Estimates, from a fitted model

ML-estimated bulk modulus K [gigapascals]
Cr2EuKO8: 49.0
GaMg2N4P: 170
CdF7NaNi2: 79
Eu2NiS3: 57
Ti0.99V0.01B1.97: 251
Ge0.95Ga0.05: 70
Eu0.9Ba0.1O: 102
N6O5: 6.7
Mn2FeTcO6: 109
Fe6MoO12 (R-3): 180
Ir4Si5: 217
CdO15Ti2V4: 84
Al22Re (Fd-3m): 88
NiRh2Si3Sr3: 61
As5LuRh: 108
Ba2TaN3: 68